Estimated by a model fitted to DFT

Compound  Functional  Remark  Work of separation [J/m²]
cubic Rb2O (110) with a cubic CdTe (110) overlayer  ML-r2SCAN+rVV10  -  0.94
AlB2-type YbSi2 (11-21) with an orthorhombic YGe (111) overlayer  ML-r2SCAN+rVV10  -  2.17
rhombohedral RbDyO2 (0001) with a rhombohedral NaTmS2 (0001) overlayer  ML-r2SCAN+rVV10  -  1.03
rhombohedral KErS2 (10-14) with an orthorhombic Na2PtO2 (011) overlayer  ML-r2SCAN+rVV10  -  0.62
cubic KMgF3 (100) with a cubic YSb (100) overlayer  ML-r2SCAN+rVV10  this method failed a lab check: work of separation  0.48
P42/mnm CoGa3(111) on P63/mcm Y5Ge3(0001)  ML-r2SCAN+rVV10  -  2.66
hexagonal SrPd5 (10-10) with a cubic Fe (100) overlayer  ML-r2SCAN+rVV10  -  3.28
rhombohedral NaTmS2 (0001) with a body-centered cubic Na (110) overlayer  ML-r2SCAN+rVV10  this method failed a lab check: work of separation  0.64
Zn(0001) on CaMoO4(112) (scheelite structure)  ML-r2SCAN+rVV10  this method failed a lab check: a work of adhesion's change between two substrates  0.39
tetragonal Sn (101) with a monoclinic Cu6Sn5 (001) overlayer  ML-r2SCAN+rVV10  -  1.57
cubic La (100) with a hexagonal WB2 (0001) overlayer  ML-r2SCAN+rVV10  -  3.52
Cmcm TaB(010) on Cmcm CrB(010)  ML-r2SCAN+rVV10  -  5.94
rhombohedral Bi (0001) with an orthorhombic Ta5B6 (010) overlayer  ML-r2SCAN+rVV10  -  1.14
rhombohedral Ni3C (01-12) with a tetragonal Hf3Te2 (001) overlayer  ML-r2SCAN+rVV10  -  1.53
film of V (110) on rock salt-structured CaO (001)  ML-r2SCAN+rVV10  this method failed a lab check: a work of adhesion's change between two substrates  1.22
orthorhombic Ir2Si (001) with a trigonal PtSe2 (0001) overlayer  ML-r2SCAN+rVV10  -  1.25
I4/mmm Sr4P2O(110) on P63/m Ca5P3O12F(11-20)  ML-r2SCAN+rVV10  -  0.9
P4/mmm TiAl(110) on Im-3m Na(100)  ML-r2SCAN+rVV10  -  0.86
trigonal Co2AlSi2 (0001) with a cubic LaMg2 (111) overlayer  ML-r2SCAN+rVV10  -  2.95
CrB-type TaB (010) with a NaCl-type TbAs (100) overlayer  ML-r2SCAN+rVV10  -  2.71
cubic YIr2 (110) with a cubic LaRu2 (110) overlayer  ML-r2SCAN+rVV10  -  4.41
ilmenite-type CaSnO3 (10-14) with an orthorhombic LaScO3 (001) overlayer  ML-r2SCAN+rVV10  -  2.2
Fm-3m PbSe(111) on R-3m Ca2AsI(0001)  ML-r2SCAN+rVV10  -  0.34
NaCl-type InTe (100) with a NaCl-type PaAs (100) overlayer  ML-r2SCAN+rVV10  -  0.94
Fm-3m Pd(100) on P42/mnm IrO2(101)  ML-r2SCAN+rVV10  -  2.56
α-GaF3 (0001) with a SnSe (100) (Pnma) overlayer  ML-r2SCAN+rVV10  -  0.34
cubic AcH2 (111) with a 1T-PtTe2 (0001) overlayer  ML-r2SCAN+rVV10  -  1.63
orthorhombic MgTi2O5 (110) with a tetragonal Zr2Ni (101) overlayer  ML-r2SCAN+rVV10  this method failed a lab check: work of separation  1.93
film of Au (001) on rock salt-structured NbC (001)  ML-r2SCAN+rVV10  this method has passed no lab check, and failed one on pairs that react  2.04
cubic NiMnSb (110) with a trigonal Ag2F (01-11) overlayer  ML-r2SCAN+rVV10  -  1.77
orthorhombic perovskite SrNbO3 (010) with a monoclinic HfTe3 (001) overlayer  ML-r2SCAN+rVV10  -  1.43
orthorhombic Bi2TeO5 (100) with a tetragonal BaTiO3 (110) overlayer  ML-r2SCAN+rVV10  -  0.51